| crystal | space group | system | functional | remark | result |
|---|---|---|---|---|---|
| Co1 F7 Nd1 | P2₁/c | - | ML-HSE06 | 4f levels left out | predicted bandgap energy 3.67 eV |
| O21 Sr9 W4 | R-3c | - | ML-r2SCAN | - | predicted bandgap energy 3.59 eV |
| Bi2 Cs1 Pb1 Rb1 Sn1 | P2₁2₁2₁ | - | ML-HSEsol | - | predicted bandgap energy 1.24 eV |
| S2 Sr3 Te1 | P-3m1 | temp. 300 K | ML-r2SCAN+rVV10 | - | isotope-pure lattice thermal conductivity (LTC) 5.1 W/(m K) |